Surrogate-model predictions

ML-r²SCAN+rVV10 gives the cubic LuPd(111)/cubic SiC2N4(111) interface (remark: this method failed a lab check: work of separation) a work of separation per unit area of 1.8 J/m2.
ML-r²SCAN+rVV10 predicts that the rhombohedral As(0001)/orthorhombic CaPtO3(010) interface (remark: this method failed a lab check: work of separation) has a work of separation per unit area of 0.9 J/m2.
ML-r²SCAN+rVV10 gives the hexagonal Be(10-11)/trigonal Mg3Sb2(10-11) interface (remark: this method failed a lab check: work of separation) a work of separation per unit area of 1 J/m2.
ML-r²SCAN+rVV10 predicts that P42/mnm SnO2(100) on Fm-3m LiI(100) has a work of separation per unit area of 0.4 J/m2.